Estimated by a model fitted to DFT

ML-r2SCAN+rVV10 predicts that ilmenite-type CaSnO3(01-12)/InGaP2(100) [zincblende (110)] has a work of separation W_sep of 1.18 J m-2.

ML-r2SCAN+rVV10 predicts that hexagonal NbN(10-10)/MgMoN2(10-12) (remark: this method failed a lab check: work of separation) has a work of separation W_sep of 2 J m-2.

ML-r2SCAN+rVV10 gives Cu3Ge(100)/MoSi2(101) a work of separation W_sep of 2.74 J m-2.

ML-r2SCAN+rVV10 gives CaAg(010)/Cr3C2(001) a work of separation W_sep of 2.12 J m-2.

ML-r2SCAN+rVV10 gives Ca3Ti2O7(100)/InGaP2(100) [zincblende (110)] a work of separation W_sep of 0.82 J m-2.

ML-r2SCAN+rVV10 predicts that Fd-3m Bi2Ir2O7(110) on R-3m Sr3P2O8(01-12) (remark: this method failed a lab check: work of separation) has a work of separation W_sep of 1.25 J m-2.

ML-r2SCAN+rVV10 predicts that YIr2(110)/Os(0001) has a work of separation W_sep of 4.52 J m-2.

ML-r2SCAN+rVV10 gives P6/mmm AlB2(0001) on Fm-3m PtSn2(111) a work of separation W_sep of 1.18 J m-2.

ML-r2SCAN+rVV10 gives PdGa(100)/Co2AlSi2(11-20) a work of separation W_sep of 2.51 J m-2.

ML-r2SCAN+rVV10 gives Im-3m Fe(100) on Cmc21 BaZnF4(110) (remark: this method failed a lab check: work of separation) a work of separation W_sep of 1.02 J m-2.

ML-r2SCAN+rVV10 gives Pnma Ni3B(001) on P-31c Ti6O(10-10) a work of separation W_sep of 5.35 J m-2.

ML-r2SCAN+rVV10 gives NbSi2(10-10)/CaZnF4(101) (remark: this method failed a lab check: work of separation) a work of separation W_sep of 1.67 J m-2.